Estimated by a model fitted to DFT

Calculations on beryllium on the silicon site next to carbon on the oxygen site in alpha-quartz SiO2 (P3221) with estimated HSE06 yield an energy released by the reaction Be_Si(-2) + C_O(-2) → Be_Si–C_O(-4) of -3.37 eV. Calculations on Sn on Zn's site next to interstitial Li in zinc-blende ZnSe (F-43m) with ML-predicted HSE06 yield a binding energy for E_F pinned at the conduction band's bottom of 0.29 eV. Calculations on Ba on Ga's site next to a vacancy of Ga in zinc-blende GaSb with estimated HSE06 yield a charge-neutral pair binding energy of 0.86 eV. Calculations on Y on Zn's site next to Zn on In's site in crystalline InGaZnO4, with Ga and Zn ordered in rows with ML-estimated HSE06 yield a Fermi-level-dependent binding energy at the conduction band's bottom of 0.47 eV.